# Predictions of a model fitted to DFT for materials that may not exist (not first-principles results)

ditantalum boride (Ta2B) (P-31m), Ta vacancy hopping, path: the easiest by ML-r2SCAN on a learned potential's paths → Em 2.61 eV
ZnPdF6 (R-3), F vacancy hopping, ion charge: -1, path: the easiest by ML-HSE06 on a learned potential's paths → Em 0.96 eV
NiSr2GaBi2 (P-3m1) by ML-DFT-r2SCAN → predicted electronic band gap 0.00 eV
MoTeO6 (R-3), for T = 300 K by ML-DFT-r2SCAN → isotopically pure κph 20.3 W/(m K)
Nb3SiTe6 (Pnma) by ML-DFT-r2SCAN → predicted electronic band gap 0.00 eV
Fm-3m Pd(111) on 4H SiC(0001)A by ML-r2SCAN+rVV10 (remark: this method failed a lab check) → work of separation per unit area 4.19 J m⁻²
Gd2SnPtO7(010) surface (P21) by ML-DFT-r2SCAN → ionisation energy 5.41 eV
Sr0.5Pb0.5TiO3/LaLuO3 on SrTiO3(001) by an ML model of a dielectric-dependent hybrid with spin–orbit coupling (remark: this method failed a lab check) → CBO (LaLuO3 relative to Sr0.5Pb0.5TiO3) 3.43 eV
KMg2AlTeS3 (C2) by ML-HSE06+D3 → E_f -1.32 eV per atom
Cu3VSeS3 (Pmn21) by ML-r2SCAN+rVV10 → mh 0.94 m_0
KTaO3–BaSnO3 heterointerface on BaZr0.25Ti0.75O3(001) by an ML model of a dielectric-dependent hybrid with spin–orbit coupling (remark: this method failed a lab check) → VBO (KTaO3 relative to BaSnO3) 0.40 eV
amorphous Zn30Se70 by ML-r2SCAN+rVV10 (remark: a learned potential made the glass) → energy of formation -0.33 eV per atom
amorphous Ge31Si22S38Te9 by ML-r2SCAN with HSE06's shift (remark: a learned potential made the glass; this method failed a lab check) → predicted optical gap E_opt from Tauc extrapolation 1.05 eV
YSbO4 (I41/a) by ML-DFT-r2SCAN → mh 5.6 m_0
Sn4Sb2P9Se18S3 (P-62m) by ML-DFT-r2SCAN → Drude plasma frequency 1.07 eV
YRh3As2 (Pmmn) by ML-DFT-HSE06 → predicted electronic band gap 0.00 eV
La11V12O36 (P1) by ML-DFT-r2SCAN → K0 179 GPa
Mo (Im-3m), dilute Hf solute by ML-DFT-r2SCAN → solution energy relative to the elemental solute -0.46 eV
Y3Al5O12(100) (Ia-3d) with a TaNi2(001) (I4/mmm) overlayer by ML-r2SCAN+rVV10 with HSE06 band edges (remark: this method failed a lab check) → n-type Schottky barrier height 2.12 eV
P-3m1 Sb2Te(0001) on P42/mnm MnO2(110) by ML-r2SCAN+rVV10 with HSE06 band edges (remark: this method failed a lab check) → n-type Schottky barrier height 0.31 eV
BaHgSe2(011) surface (Pca21) by ML-r2SCAN+rVV10 → ionisation energy 5.05 eV
LiCuIn2Te4 (I-4), at 300 K by ML-DFT-r2SCAN → isotopically pure κph 5.7 W/(m K)
Ga11Bi2Te2MoRu4 (I4/mcm) by ML-DFT-r2SCAN → Drude plasma frequency 2.13 eV
non-crystalline Al–Si–O–N (44.2 at.% Al, 2.8 at.% Si, 14.8 at.% O and 38.1 at.% N) by ML-r2SCAN+rVV10 (remark: a learned potential made the glass) → modulus of elasticity 221 GPa
PdAu3H (R-3m) by ML-r2SCAN, from the Fermi surface → average plasma frequency 7.26 eV
Te2O5(100) (P21) with a WTe2(001) (Pmn21) overlayer by ML-r2SCAN+rVV10 with HSE06 band edges (remark: this method failed a lab check) → n-type Schottky barrier height 0.47 eV
a-MoTa (atomic ratio Mo:Ta = 55:45) by ML-DFT-r2SCAN (remark: a learned potential made the glass) → mass density 13.06 g/cm^3
amorphous Fe31Co48B21 by ML-DFT-r2SCAN (remark: a learned potential made the glass; the modulus is about 15% above a fully relaxed glass's) → modulus of elasticity 181 GPa
InAs–In0.1875Al0.6875Ga0.125As heterointerface on InAs0.6875P0.3125(110) by ML-HSE06 with spin–orbit coupling (remark: this method failed a lab check) → CBO (In0.1875Al0.6875Ga0.125As relative to InAs) 0.65 eV
Sr7Sb3O2 (I4/mmm), (101) surface by ML-r2SCAN+rVV10 → electron work function 2.65 eV
RaY2ZnO5(100) surface (Pnma), from the bulk band edges by ML-DFT-r2SCAN → ionisation energy 4.30 eV
cesium nitrate (CsNO3) (R3m) by ML-DFT-HSE06 → predicted electronic band gap 5.33 eV